ML estimates for real and hypothetical materials (not simulated directly)

Sn3SbAs4 (Cmmm), (010) surface | ML-r2SCAN | γ_surf 0.4 J/m^2
CuPdRu2(001) (P4mm, #99) | ML-r2SCAN | γ_surf 1.7 J/m^2
F7K3Si(110) (P4/mbm, #127) | ML-r²SCAN+rVV10 | γ_surf 0.4 J/m^2
TaWC (P3m1), (01-12) surface | ML-r2SCAN | γ_surf 2.9 J/m^2
BeGe2Na2O6(010) (Fdd2, #43) | ML-r2SCAN | γ_surf 0.9 J/m^2
GaN2Zr4(011) (Cmcm, #63) | ML-r2SCAN | γ_surf 1.9 J/m^2
NaY3SnS3 (I4132), (310) surface | ML-r2SCAN | γ_surf 0.7 J/m^2
LaRh5Si2(103) (Immm, #71) | ML-r2SCAN | γ_surf 1.7 J/m^2
HfLa2O6Ru(011) (P2_1/c, #14) | ML-r2SCAN | γ_surf 1.5 J/m^2
Al2MgS4(010) (Cmcm, #63) | ML-r²SCAN+rVV10 | γ_surf 0.3 J/m^2
AgCsO3Zr(12-1) (P2_1/m, #11) | ML-r²SCAN+rVV10 | γ_surf 0.6 J/m^2
B2Ta5W4(001) (Cmmm, #65) | ML-r2SCAN | γ_surf 3.6 J/m^2